Estimates for ideal, clean interfaces

{"formula": "TiSi(001) on top of MgCl2(0001)", "xc": "estimated r2SCAN+rVV10", "remark": "this method failed a lab check: work of separation", "work of separation per unit area [J/m²]": 0.4}
{"formula": "RbCl(100) on top of AgYTe2(001)", "xc": "estimated r2SCAN+rVV10", "work of separation per unit area [J/m²]": 0.3}
{"formula": "ZrTe(10-10) on top of Pb(100)", "xc": "estimated r2SCAN+rVV10", "work of separation per unit area [J/m²]": 0.5}
{"formula": "Ti2O(0001) on top of GaSb(111)A", "xc": "estimated r2SCAN+rVV10", "remark": "this method failed a lab check: work of separation", "work of separation per unit area [J/m²]": 2.7}
{"formula": "RbTmO2(10-14) on top of tetragonal BaTiO3(210)", "xc": "estimated r2SCAN+rVV10", "work of separation per unit area [J/m²]": 1.5}
{"formula": "Fe(110) in contact with MgF2(110)", "xc": "estimated r2SCAN+rVV10", "remark": "this method failed a lab check: a work of adhesion's change between two substrates", "interface separation energy [J/m²]": 1}
{"formula": "HgIn(10-14) on top of VTc(100)", "xc": "estimated r2SCAN+rVV10", "work of separation per unit area [J/m²]": 3.1}
{"formula": "P6/mmm LaCu2(0001) on Cmcm ZrSi2(021)", "xc": "estimated r2SCAN+rVV10", "work of separation per unit area [J/m²]": 2.8}
{"formula": "NbGe2(0001) on top of K2PdCl6(111)", "xc": "estimated r2SCAN+rVV10", "remark": "this method failed a lab check: work of separation", "work of separation per unit area [J/m²]": 1.2}
{"formula": "Cr3Si(111) on top of Sr(0001)", "xc": "estimated r2SCAN+rVV10", "work of separation per unit area [J/m²]": 1.9}
{"formula": "P63/mmc C(0001) on Pm-3m NdHg(111)", "xc": "estimated r2SCAN+rVV10", "work of separation per unit area [J/m²]": 0.7}
{"formula": "Pm-3n W(110) on Cmcm TiSi2(010)", "xc": "estimated r2SCAN+rVV10", "work of separation per unit area [J/m²]": 4.8}
{"formula": "Nb3Au(100) on top of BaO(100)", "xc": "estimated r2SCAN+rVV10", "remark": "this method failed a lab check: work of separation", "work of separation per unit area [J/m²]": 1.6}
{"formula": "YB2(11-20) on top of Ir(100)", "xc": "estimated r2SCAN+rVV10", "work of separation per unit area [J/m²]": 4.7}
{"formula": "Ga(010) in contact with MoSi-terminated Mo3Si(001)", "xc": "estimated r2SCAN+rVV10", "remark": "this method has passed no lab check, and failed one on pairs that react", "interface separation energy [J/m²]": 2.7}
{"formula": "ZrSi2(010) on top of Mo2C(101)", "xc": "estimated r2SCAN+rVV10", "work of separation per unit area [J/m²]": 4.6}
{"formula": "Co2FeAl(110) on top of PdS2(001)", "xc": "estimated r2SCAN+rVV10", "remark": "this method failed a lab check: work of separation", "work of separation per unit area [J/m²]": 1.6}
{"formula": "TaNi2(001) on top of In(101)", "xc": "estimated r2SCAN+rVV10", "work of separation per unit area [J/m²]": 3.2}
{"formula": "Cs2PbCl6(110) on top of TiO2(101) (I41/amd)", "xc": "estimated r2SCAN+rVV10", "work of separation per unit area [J/m²]": 0.3}
{"formula": "Co(0001) in contact with SrHfO3(001)", "xc": "estimated r2SCAN+rVV10", "remark": "this method failed a lab check: a work of adhesion's change between two substrates", "interface separation energy [J/m²]": 1.6}
{"formula": "In(110) on top of Bi2O2Se(103)", "xc": "estimated r2SCAN+rVV10", "remark": "this method failed a lab check: work of separation", "work of separation per unit area [J/m²]": 0.6}
{"formula": "HfGe2(010) on top of TbZn(110)", "xc": "estimated r2SCAN+rVV10", "work of separation per unit area [J/m²]": 2.6}
{"formula": "Pm-3m Ba3SnO(110) on R-3c LaCuO3(11-20)", "xc": "estimated r2SCAN+rVV10", "work of separation per unit area [J/m²]": 2}
{"formula": "Ir3Si4(100) on top of Ag(111)", "xc": "estimated r2SCAN+rVV10", "work of separation per unit area [J/m²]": 2.2}
{"formula": "C2/c Cu6Sn5(110) on R-3m Bi(01-15)", "xc": "estimated r2SCAN+rVV10", "work of separation per unit area [J/m²]": 0.9}
{"formula": "NbAs2(10-1) on top of AgInSe2(101)", "xc": "estimated r2SCAN+rVV10", "remark": "this method failed a lab check: work of separation", "work of separation per unit area [J/m²]": 0.6}
{"formula": "Ag(001) in contact with tetragonal zirconia-type HfO2(001)", "xc": "estimated r2SCAN+rVV10", "remark": "this method failed a lab check: a work of adhesion's change between two substrates", "interface separation energy [J/m²]": 0.7}
{"formula": "AuZn(110) on top of KF(100)", "xc": "estimated r2SCAN+rVV10", "remark": "this method failed a lab check: work of separation", "work of separation per unit area [J/m²]": 0.4}
{"formula": "Nb3Te4(10-10) on top of CuBr(100)", "xc": "estimated r2SCAN+rVV10", "remark": "this method failed a lab check: work of separation", "work of separation per unit area [J/m²]": 0.9}
{"formula": "P4/nmm Ba2OTe(001) on R-3c AlF3(10-14)", "xc": "estimated r2SCAN+rVV10", "work of separation per unit area [J/m²]": 0.4}
{"formula": "NaI(110) on top of ZnGeP2(110)", "xc": "estimated r2SCAN+rVV10", "work of separation per unit area [J/m²]": 0.3}
{"formula": "Fm-3m VN(100) on Fm-3m Ba2MgWO6(100)", "xc": "estimated r2SCAN+rVV10", "remark": "this method failed a lab check: work of separation", "work of separation per unit area [J/m²]": 2.4}